Estimates, from a fitted model

For each compound: ML-estimated energy gap [electron volts]; ML-estimated Hill shear modulus [GPa]
BaGa3AsSe3O5 2.6 22.6
InNa0.5Ag0.5S2 (I-42d, #122) 2.2 13.2
Ca0.4Sr0.6O 6.1 66
LiCu3AlO4 2.3 43.7
Sr3In2(VO4)4 2.7 36.3
AgEuH3 1.4 25.9
SiGeO4 6.8 36.3
NaNdSe2 2.8 24.0
RuSe2O6 2.0 18.8
Cd0.98Zn0.02Te 1.5 14.3
BaAsS 1.5 21.4
Sr2.91Ba0.09CoO4 2.4 50
Ba0.1Sr0.9Ga2Te4 1.1 15.6
SnTiS4 1.0 24.1
Gd2FeWS6 0.64 41.5
RbGd2Te4.95Ag3Se0.05 1.2 17.0